Machine-learning estimates, not calculations

When the Cu-As pair (Cu(Ga)–As(N)) in wurtzite GaN (P63mc, #186) is calculated with ML-HSE06, the pair binding energy (As(N)^{×} + Cu(Ga)^{×} → (As(N)–Cu(Ga))^{×}, isolated defects minus complex) is 1.66 eV.
We ran estimated HSE06 on the Al-Ag pair (Al(Ga)–Ag(Ga)) in monoclinic Ga2O3 and found that its pair binding energy (neutral pair from neutral constituents, isolated defects minus complex) is 0.07 eV.
We ran ML-estimated r2SCAN on interstitial C (C(i)) diffusion in In2O3 (Ia-3, #206) (bixbyite, charge state +4) and found that its migration barrier is 1.7 eV.
When the H-Al pair (H(i)–Al(Si)) in α-quartz SiO2 (P3221, #154) is calculated with ML-predicted HSE06, the pair binding energy (neutral pair from neutral constituents, isolated defects minus complex) is 5.93 eV.
When the La-Ba pair (La(Hf)–Ba(Hf)) in monoclinic HfO2 is calculated with ML-HSE06, the pair binding energy (Fermi level at the conduction band minimum, isolated defects minus complex) is -0.08 eV.
We ran surrogate HSE06 on F on O's site next to Mg on La's site in hexagonal La2O3 (P-3m1) and found that its pair binding energy (neutral pair from neutral constituents, isolated defects minus complex) is 4.66 eV.
We ran ML-HSE06 on the Ta-P pair (Ta(Zr)–P(Hf)) in HfZrO4 (Pc, #7) (an ordered alloy) and found that its pair binding energy (P(Hf)′′′ + Ta(Zr)^{×} → (P(Hf)–Ta(Zr))′′′, isolated defects minus complex) is 0.49 eV.
When the Si-Ti pair (Si(i)–Ti(Si)) in β-Si3N4 is calculated with ML-estimated HSE06 (remark: shallow levels aren't counted), the (2-/3-) defect level above the top of the valence band is 5.42 eV.